Neural-network predictions for real and hypothetical materials (not simulated directly)

| compound | space group | system | method | remark | result |
|---|---|---|---|---|---|
| TaRe on amorphous ZrO2 | - | - | ML-r2SCAN | a learned potential made the glass; this method failed a lab check | effective metal work function 4.0 eV |
| Ta in W at 550 K | - | - | ML-r2SCAN | - | segregation free energy at grain boundaries (ΔF$_{seg}$) -0.2 eV |
| melt-quenched amorphous Al$_{0.59}$Y$_{0.25}$Si$_{0.16}$O$_{x}$N$_{y}$ (N/(N+O) = 0.35) | - | - | ML-r²SCAN+rVV10 | a learned potential made the glass | formation energy E$_{f}$ -2.6 eV per atom |
| PbTiO$_{3}$ | I4/m | (110) face | ML-r2SCAN | - | ionisation energy 5.3 eV |
| In$_{0.3125}$Ga$_{0.6875}$As$_{0.375}$Sb$_{0.625}$/In$_{x}$Al$_{1-x}$Sb (x = 0.25) on In$_{0.875}$Al$_{0.125}$As(001) | - | - | ML-HSE06 with spin–orbit coupling | this method failed a lab check | conduction band offset (second layer relative to the first layer) 0.7 eV |
| film of HfS$_{2}$(0001) [P$\bar{3}$m1] on LaSeF(0001) [P6$_{3}$/mmc] | - | - | ML-r²SCAN+rVV10 with HSE06 band edges | - | valence band offset (film relative to the substrate) -1.4 eV |
| LaRh(010) [Cmcm] on As$_{2}$Te$_{3}$(001) [C2/m] | - | - | ML-r²SCAN+rVV10 with HSE06 band edges | this method failed a lab check | E$_{c}$ − E$_{F}$ at the interface 0.2 eV |
| MnZnCrGeO$_{6}$ | R3 | (2$\bar{1}$$\bar{1}$6) face | ML-r²SCAN+U | - | ionisation energy 5.8 eV |